The following values are all machine-learning estimates of the named functional's results, rather than calculations or measurements. Some random noise has been added.

The ML-predicted r2SCAN meta-GGA segregation energy (energy change on moving the dopant from inside the semiconductor to its most stable interface site) for beryllium substituting for Ge placed at the V3Si-on-Ge(001) interface (remark: an idealized interface) is -1.3 eV.
Entry for the ScB2 (relaxed from COD 1510831)/Si(001) heterointerface hosting a single nickel interstitial (remark: an idealized interface): ML-predicted r2SCAN meta-GGA bulk-to-interface transfer energy (dopant energy at the best interface site minus that in the semiconductor) = -1.8 eV.
[ML-predicted r2SCAN meta-GGA] The energy of segregation (dopant at the optimal interface site minus dopant in the semiconductor) for an interface between YSi and Ge(110) containing selenium on the Ge sublattice (remark: an idealized interface) is -3.2 eV.
Method: ML-predicted r2SCAN meta-GGA; property: segregation energy; structure: substitutional zinc on the Si site at the interface of SiGe(110) with an overlayer of Hf2Au (remark: an idealized interface); value: -1.3 eV.
When an extra iron atom between lattice sites where LaSn3 meets SiGe(110) (remark: an idealized interface) is treated with ML-predicted r2SCAN meta-GGA, the interfacial segregation energy is -1.5 eV.
Applied to the F_i defect placed at the CoSi-on-Si(110) interface (remark: an idealized interface), ML-predicted r2SCAN meta-GGA gives the minimum segregation energy (interface minus semiconductor interior, at the most favourable site) as -1.64 eV.
If ML-predicted r2SCAN meta-GGA is used for a-HfO2 on Ge(001) with the Zr_i defect at the interface (remark: an idealized interface; a learned potential made the glass), the resulting interfacial segregation energy is about -5.0 eV.
Within ML-predicted r2SCAN meta-GGA, the segregation energy (final minus initial energy as the dopant leaves the semiconductor interior for the best interface site) for the sulfur-on-Si substitution located at the Si(111)/Zr (hcp) boundary (remark: an idealized interface) comes to -2.94 eV.
The interface segregation energy (referenced to the dopant inside the semiconductor, negative if the best interface site attracts it) for phosphorus substituting for Si in the interfacial region of Hf3Ge2 (U3Si2 type)/Si(001) (remark: an idealized interface), according to ML-predicted r2SCAN meta-GGA, is -1.0 eV.
This section concerns the zirconium interstitial located at the SiGe(110)/Ba boundary (remark: an idealized interface), whose segregation energy (minimum dopant energy over interface sites minus its energy within the semiconductor) in ML-predicted r2SCAN meta-GGA is about -1.8 eV.
If ML-predicted r2SCAN meta-GGA is used for an interstitial niobium atom at the interface between Pt2Si and SiGe(001) (remark: an idealized interface), the resulting dopant segregation energy is about -0.6 eV.
For a system consisting of the ruthenium interstitial in the interfacial region of ZrH (relaxed from COD 1540981)/Si(110) (remark: an idealized interface), the ML-predicted r2SCAN meta-GGA segregation energy per dopant atom is -2.8 eV.
